Estimates for ideal, clean interfaces

C2/c Ta2O5(100) on R-3m CsICl2(01-12) by ML-estimated r2SCAN+rVV10 => ideal work of separation 0.34 J/m²
rhombohedral RbHoO2(10-14) on top of TiO2(101) [I4_1/amd] by ML-estimated r2SCAN+rVV10 => ideal work of separation 1 J/m²